# A fitted model's guesses for known or invented materials (not calculations)

- ordered Cs2K0.5Li0.5GdBr6 in Cc: ML-r2SCAN + SOC valence spin splitting coefficient α 0.0776 eV Å
- ZnAlP3 in Pnn2: ML-r2SCAN + SOC valence spin splitting coefficient α 0.0729 eV Å
- Nb<sub>3</sub>SeBr<sub>3</sub>Cl<sub>4</sub> in P3m1: ML-r2SCAN + SOC valence spin splitting coefficient α 0.0790 eV Å
- KYMn<sub>2</sub>Cl<sub>8</sub> in Cmc2<sub>1</sub>: ML-r2SCAN + SOC valence spin splitting coefficient α 0.0674 eV Å
- double perovskite NiMnSc<sub>2</sub>O<sub>6</sub>: ML-r2SCAN + SOC valence spin splitting coefficient α 0.0000 eV Å
- Sr<sub>2</sub>Pd<sub>3</sub>S<sub>8</sub> in I-42m: ML-r2SCAN + SOC valence spin splitting coefficient α 0.0731 eV Å
- Zn<sub>2</sub>Ag<sub>2</sub>Be<sub>2</sub>S<sub>5</sub> in C2/m: ML-r2SCAN + SOC valence spin splitting coefficient α 0.0000 eV Å
- Cs2Li2PuO4 in C2/m: ML-r2SCAN + SOC valence spin splitting coefficient α 0.0000 eV Å
- Rb<sub>2</sub>Cd<sub>2</sub>Po<sub>2</sub>Se in C2/m: ML-r2SCAN + SOC valence spin splitting coefficient α 0.0000 eV Å
- KBa4Sr3Bi3Te3 in R3: ML-r2SCAN + SOC valence spin splitting coefficient α 0.1194 eV Å
- YAgGe2S4 in P2/m: ML-r2SCAN + SOC valence spin splitting coefficient α 0.0000 eV Å
- Ag2Ti6O13 in C2/m: ML-r2SCAN + SOC valence spin splitting coefficient α 0.0000 eV Å
- SrScAgS3 in Cmcm: ML-r2SCAN + SOC valence spin splitting coefficient α 0.0000 eV Å
- SrLaLiS3 in Cmcm: ML-r2SCAN + SOC valence spin splitting coefficient α 0.0000 eV Å
- Zr(BH<sub>4</sub>)<sub>4</sub> in P-43m: ML-r2SCAN + SOC valence spin splitting coefficient α 0.0053 eV Å
- Bi<sub>2</sub>CF<sub>2</sub> in P-3m1: ML-r2SCAN + SOC valence spin splitting coefficient α 0.0000 eV Å
- NaLi11P4 in Pm-3m: ML-r2SCAN + SOC valence spin splitting coefficient α 0.0000 eV Å
- Bi<sub>6</sub>Ti<sub>3</sub>TeO<sub>18</sub> in P1: ML-r2SCAN + SOC valence spin splitting coefficient α 0.1235 eV Å
- CsK<sub>2</sub>Rb<sub>2</sub>AgP<sub>2</sub>S<sub>8</sub> in P2<sub>1</sub>/c: ML-r2SCAN + SOC valence spin splitting coefficient α 0.0000 eV Å
- AcNbO4 in P2/c: ML-r2SCAN + SOC valence spin splitting coefficient α 0.0000 eV Å
- Si<sub>4</sub>TeSeO<sub>12</sub> in Pc: ML-r2SCAN + SOC valence spin splitting coefficient α 0.0613 eV Å
- Tl<sub>2</sub>Sn(BO<sub>3</sub>)<sub>2</sub> in R-3m: ML-r2SCAN + SOC valence spin splitting coefficient α 0.0000 eV Å
- Fr2RuCl6 in Fm-3m: ML-r2SCAN + SOC valence spin splitting coefficient α 0.0000 eV Å
- Fe<sub>8</sub>SbTeAs<sub>7</sub>P<sub>7</sub> in P-1: ML-r2SCAN + SOC valence spin splitting coefficient α 0.0000 eV Å
- Ta2O5 in P2/m: ML-r2SCAN + SOC valence spin splitting coefficient α 0.0000 eV Å
- KAgHgSe<sub>2</sub> in P2/c: ML-r2SCAN + SOC valence spin splitting coefficient α 0.0000 eV Å
- K2BaZn2H8 in R-3m: ML-r2SCAN + SOC valence spin splitting coefficient α 0.0000 eV Å
- N<sub>38</sub>H<sub>18</sub>O<sub>12</sub>S<sub>2</sub> in P-1: ML-r2SCAN + SOC valence spin splitting coefficient α 0.0000 eV Å
- RbPtPaSe<sub>3</sub> in Cmcm: ML-r2SCAN + SOC valence spin splitting coefficient α 0.0000 eV Å
- NaNbN<sub>2</sub> in R-3: ML-r2SCAN + SOC valence spin splitting coefficient α 0.0000 eV Å
- K<sub>2</sub>CaZrO<sub>4</sub> in I-42m: ML-r2SCAN + SOC valence spin splitting coefficient α 0.0912 eV Å
- HgCd2BeTe4 in Pmmn: ML-r2SCAN + SOC valence spin splitting coefficient α 0.1202 eV Å